Estimates, from a fitted model

For each compound: ML-estimated formation enthalpy per atom [eV/atom]; ML-estimated modulus of compression [GPa]; ML-estimated melting point T_m [kelvin]; ML-estimated mean atomic volume [Å^3]
O₃TlYb, -2.3 150 1887 13.9
H₁₀Li₂MgO₁₃Se₂, -1.3 32 626 9.8
Pb₃Sb₅, -0.06 39 688 31
As₂FeO₄, -1.4 47 929 14.3
silver monohydride, 0.19 55 696 11.3
GaH₃O₃, -1.5 61 780 8.0
Cs2LiBiF6, -2.8 31 952 18.3
P2Ga4, -0.30 61 886 20
potassium digermanate, -2.1 46 1194 16.3
GeH₆Rb₂, -0.15 13 587 16.2
Li₃Si₂, -0.24 41 1060 15.8
BaF₃Na, -3.7 55 1278 15.6
Be3SnN6O20, -0.9 21 622 12.8
As₂B₂PY, -0.60 100 1659 16.5
Ag₂Br₁₁In₃, -0.9 14 549 32
CsRhS₂, -0.9 50 1329 25
Sc4InSe3N3, -1.7 90 1873 17.8
Cl₆NaRb₂Sc, -2.4 22 986 28
Ag₂MgO₂ (P-3m1), -1.3 120 1406 13.0
Mn2ZnTe3, -0.54 39 1324 29
Zr3Ga2N6, -1.3 190 1947 12.4
SrCe₀.₇₇Dy₀.₂₃O₂.₉₇₅, -3.5 110 2141 15.5
cesium tetrachloroaurate(III), -1.1 12 558 31
HfRh₂Zr, -0.9 170 2121 17.3
NbTl3Te4, -0.35 21 840 34
AsCuH₃S₅ (P-1), -0.18 21 554 17.6
Cd2SiH2O5, -1.8 76 1189 11.4
sodium hexafluorogallate, -3.1 48 1162 12.4
LaLuS₃, -2.4 77 1927 24
Al₂CrO₈PPb, -2.7 80 1705 13.4
Cs₆I₂₀Sb₂Se₅, -0.75 11 650 43
BaCa₂O₃, -3.1 100 2433 16.2